{"compound": "ordered InSb₀.₁₂₅As₀.₈₇₅", "space_group": "F4̄3m, no. 216", "method": "ML-r2SCAN", "peak electromechanical coupling k² of the shear thickness mode [%]": 0.0}